a-(SiO2)0.627(Al2O3)0.172(GeO2)0.189(Ga2O3)0.012 | ML-r²SCAN (remark: a learned potential made the glass) | DC dielectric constant: 5.09
Mo7RuSe16 [Cm, no. 8] | ML-optB88-vdW | formation enthalpy: -0.62 eV/atom
Ti9Al6VSi6 [P2] | ML-r²SCAN | intraband plasma frequency: 2.20 eV
trigonal Sb2Te(0001)/tetragonal ZnSnP2(110) | ML-r²SCAN+rVV10 with HSE06 band edges (remark: this method failed a lab check) | Schottky barrier Φn: 0.98 eV
β-Al0.5In0.25Ga1.25O3/β-Al1.25In0.5Ga0.25O3 heterostructure on a (010) β-Al1.25In0.25Ga0.5O3 substrate | an ML model of a dielectric-dependent hybrid + SOC (remark: this method failed a lab check) | conduction band step from the first layer to the second layer: 0.16 eV
SrCaRhGa [R3m], (11-20) surface | ML-r²SCAN | surface energy per unit area: 0.70 J/m2
CsCa(BH4)3 [Pna21] | ML-r²SCAN | low-frequency dielectric constant: 5.85
La9MgTi2 [P4/mmm, no. 123] | ML-r²SCAN | formation enthalpy: 0.10 eV/atom
NdCu3P3 [P63/mmc] | ML-HSE06 (remark: without LO-TO splitting) | highest Γ-point phonon frequency: 395 cm^-1
ZrH on β-Ga2O3(010) | ML-r²SCAN | areal energy density of the interface: -2.56 J/m2
Er2Sn2O7 [Fd-3m], (110) surface | ML-RPBE | RPBE adsorption energy of H: -1.36 eV
double perovskite La2MgO6Sn, for T = 300 K | ML-r²SCAN+U | isotopically pure κph: 4.5 W/m-K